Estimated by a model fitted to DFT

Compound  Space group  System  Method  Result
InGaZnO4  P2/m  B on In's site next to Se on O's site, an ordered alloy  ML-predicted HSE06 hybrid DFT  binding energy Eb (isolated defects minus complex) for (B_In-Se_O)^•• from B_In^× + Se_O^•• 1.55 eV
molybdenite (MoS2)  P6_3/mmc, #194  pair made of a N-for-S substitution and Fe at an interstitial site  ML-predicted HSE06 hybrid DFT  binding energy Eb (isolated defects minus complex) for (N_S-Fe_i)^× from N_S′ + Fe_i^• 0.91 eV
monoclinic HfO2  P2_1/c, #14  pair made of H at an interstitial site and Li at an interstitial site  estimated HSE06 hybrid DFT  binding energy Eb (isolated defects minus complex) for (H_i-Li_i)′′ from H_i′ + Li_i′ 0.06 eV
Ge-I  -  pair made of a substitutional S dopant and Cl at an interstitial site  ML-HSE06 hybrid DFT  binding energy Eb (isolated defects minus complex) for (S_Ge-Cl_i)^• from S_Ge^× + Cl_i^• 1.67 eV
C  Fd-3m, #227  pair made of a substitutional In dopant and a substitutional P dopant  ML-predicted HSE06 hybrid DFT  binding energy Eb (isolated defects minus complex) for (In_C-P_C)^•• from In_C^• + P_C^• -1.01 eV
w-AlN  -  pair made of an As-for-N substitution and a Mg-for-Al substitution  surrogate HSE06 hybrid DFT  binding energy Eb (isolated defects minus complex) for (As_N-Mg_Al)^• from As_N^• + Mg_Al^× 1.61 eV
cuprite (Cu2O)  -  pair made of a Na-for-Cu substitution and H at an interstitial site  surrogate HSE06 hybrid DFT  binding energy Eb (isolated defects minus complex) for neutral defects 0.19 eV
zinc-blende InP  F-43m  B on In's site next to Mn on In's site  estimated HSE06 hybrid DFT  binding energy Eb (isolated defects minus complex) for neutral defects 0.02 eV
wurtzite GaN  P6_3mc, #186  pair made of a Li-for-Ga substitution and Ni at an interstitial site  ML-estimated HSE06 hybrid DFT  binding energy Eb (isolated defects minus complex) for Fermi level at the conduction band minimum 0.99 eV
HfSiO4  I4_1/amd, #141  pair made of a Cl-for-O substitution and Cu at an interstitial site  surrogate HSE06 hybrid DFT  binding energy Eb (isolated defects minus complex) for (Cl_O-Cu_i)^× from Cl_O^• + Cu_i′ 1.33 eV
sapphire (Al2O3)  -  pair made of a Te-for-O substitution and N at an interstitial site  ML-predicted HSE06 hybrid DFT  binding energy Eb (isolated defects minus complex) for Fermi level at the conduction band minimum 0.2 eV
monoclinic ZrO2  P21/c  In on Zr's site next to interstitial Cu  ML-HSE06 hybrid DFT  binding energy Eb (isolated defects minus complex) for Fermi level at the host's own trapped hole's level 0.23 eV
zincblende GaAs  -  pair made of an In-for-Ga substitution and a Sn-for-Ga substitution  estimated HSE06 hybrid DFT  binding energy Eb (isolated defects minus complex) for (In_Ga-Sn_Ga)^• from In_Ga^× + Sn_Ga^• -0.02 eV
alpha-quartz GeO2  P3121  N on O's site next to Sn on Ge's site  surrogate HSE06 hybrid DFT  binding energy Eb (isolated defects minus complex) for (N_O-Sn_Ge)^•• from N_O^•• + Sn_Ge^× 0.35 eV
4H-SiC  P63mc  Ba on C's site next to interstitial C  estimated HSE06 hybrid DFT  binding energy Eb (isolated defects minus complex) for (Ba_C-C_i)^•• from Ba_C^• + C_i^• 2.79 eV
zincite (ZnO)  -  pair made of H at an interstitial site and Mn at an interstitial site  ML-HSE06 hybrid DFT  binding energy Eb (isolated defects minus complex) for (H_i-Mn_i)^•••• from H_i^• + Mn_i^••• -1.12 eV
CuAu-I ordered InGaAs2  P-4m2  vacancy of In next to interstitial F, an ordered alloy  surrogate HSE06 hybrid DFT  binding energy Eb (isolated defects minus complex) for (V_In-F_i)′ from V_In^× + F_i′ 1.2 eV
β-Si3N4  -  pair made of a Te-for-N substitution and O at an interstitial site  ML-HSE06 hybrid DFT  binding energy Eb (isolated defects minus complex) for (Te_N-O_i)^• from Te_N^• + O_i^× 1.42 eV
cubic Sc2O3  -  pair made of a Mg-for-Sc substitution and a Re-for-Sc substitution  surrogate HSE06 hybrid DFT  binding energy Eb (isolated defects minus complex) for (Mg_Sc-Re_Sc)′′ from Mg_Sc′ + Re_Sc′ -0.12 eV
quartz (SiO2)  P3_221, #154  pair made of a Hf-for-Si substitution and a S-for-O substitution  ML-HSE06 hybrid DFT  binding energy Eb (isolated defects minus complex) for (Hf_Si-S_O)^•••• from Hf_Si^× + S_O^•• + 2 h⁺ 2.55 eV
rutile (TiO2)  -  pair made of a Sc-for-Ti substitution and a W-for-Ti substitution  ML-estimated HSE06 hybrid DFT  binding energy Eb (isolated defects minus complex) for neutral defects 2.93 eV
h-BN  P6_3/mmc, #194  pair made of a B-on-N antisite defect and a Cu-for-B substitution  ML-estimated HSE06 hybrid DFT  binding energy Eb (isolated defects minus complex) for neutral defects 3.81 eV
β-Ga2O3  -  pair made of a B-for-Ga substitution and a F-for-O substitution  estimated HSE06 hybrid DFT  binding energy Eb (isolated defects minus complex) for neutral defects 0.49 eV
rhombohedral perovskite LaAlO3  -  pair made of a B-for-Al substitution and Li at an interstitial site  ML-HSE06 hybrid DFT  binding energy Eb (isolated defects minus complex) for (B_Al-Li_i)^•• from B_Al^• + Li_i^• 0.41 eV
rocksalt MgO  -  pair made of a Cl-for-O substitution and a Ga-for-Mg substitution  ML-predicted HSE06 hybrid DFT  binding energy Eb (isolated defects minus complex) for (Cl_O-Ga_Mg)^× from Cl_O^• + Ga_Mg′ 1.02 eV
zincblende SiGe  -  pair made of an Al-for-Ge substitution and a C-for-Si substitution, ordered alloy  surrogate HSE06 hybrid DFT  binding energy Eb (isolated defects minus complex) for Fermi level at the conduction band minimum 0.38 eV
cubic BAs  F-43m, #216  pair made of a P-for-As substitution and F at an interstitial site  estimated HSE06 hybrid DFT  binding energy Eb (isolated defects minus complex) for (P_As-F_i)′ from P_As^× + F_i′ 0.23 eV
tetragonal SrTiO3  -  pair made of a Sr vacancy and Ni at an interstitial site  ML-estimated HSE06 hybrid DFT  binding energy Eb (isolated defects minus complex) for (V_Sr-Ni_i)^•• from V_Sr^× + Ni_i^•• 1.17 eV
hexagonal La2O3  P-3m1, #164  pair made of a Na-for-La substitution and an Y-for-La substitution  estimated HSE06 hybrid DFT  binding energy Eb (isolated defects minus complex) for neutral defects 0.35 eV
alpha-SnO  P4/nmm, #129  pair made of a Te-for-O substitution and C at an interstitial site  surrogate HSE06 hybrid DFT  binding energy Eb (isolated defects minus complex) for (Te_O-C_i)^•• from Te_O^× + C_i^•• 0.25 eV
diamond cubic Si  Fd-3m  Sn on Si's site next to interstitial Fe  ML-estimated HSE06 hybrid DFT  binding energy Eb (isolated defects minus complex) for neutral defects -0.01 eV
sinoite (Si2N2O)  -  pair made of a C-for-Si substitution and a Ca-for-Si substitution  estimated HSE06 hybrid DFT  binding energy Eb (isolated defects minus complex) for (C_Si-Ca_Si)′ from C_Si^× + Ca_Si′ 1.34 eV